Task: estimate the ML-r²SCAN+rVV10 result for the (101) ordered Mg₀.₅Zn₀.₅O surface (Pnma).
Answer: ionization potential 5.28 eV

Task: estimate the ML-r²SCAN+rVV10 result for Ag(001) bonded to SrMoO₄(001) (remark: this method failed a lab check).
Answer: work of separation 0.52 J/m²

Task: estimate the ML-r²SCAN with hybrid band edges result for amorphous Sn0.8B0.2O1.38N0.35 on monolayer MoTe2 (remark: a learned potential made the glass; this method failed a lab check).
Answer: electron barrier -0.35 eV

Q: What does ML-r²SCAN give for amorphous Co37Zr27Fe24Mo12 (remark: a learned potential made the glass; the modulus is about 15% above a fully relaxed glass's)?
A: The Young's modulus is 117 GPa.

Task: estimate the ML-r²SCAN result for a (102) slab of rubidium gallium nitride Rb₃GaN₄ (P2₁/c).
Answer: surface energy 0.24 J/m²

Q: What does ML-r²SCAN+rVV10 give for CeCs₂I₄Br₂ (C2/m)?
A: The mean electron effective mass is 37 electron masses.

Q: What does ML-r²SCAN+rVV10 give for amorphous Ge36Ga23Se41 (remark: a learned potential made the glass)?
A: The Young's modulus is 50.6 GPa.

Q: What does ML-DD-r²SCANH with spin-orbit coupling give for Al₂SnZn₄Au₃Li₁₀As₁₀ (C222)?
A: The estimated band gap is 0.49 eV.

Q: What does ML-r²SCAN with HSE06's shift give for amorphous Y87Bi13 oxynitride with 32% N (remark: a learned potential made the glass; this method failed a lab check)?
A: The estimated Tauc gap is 2.93 eV.

Task: estimate the ML-r²SCAN and r²SCAN+rVV10 result for Ba₃TeSe₂ (P3̄m1).
Answer: electronic permittivity 5.00

Q: What does ML-r²SCAN+rVV10 give for a-Al₂₁.₂B₁₀Y₈.₈O₆₀ (remark: a learned potential made the glass)?
A: The Young's modulus is 111 GPa.

Task: estimate the ML-r²SCAN+rVV10 with HSE06 band edges result for a missing S atom in AgAlS₂ (silver thioaluminate) (I4̄2d) (remark: further charges may be stable).
Answer: transition level above valence band (0/-1) 2.70 eV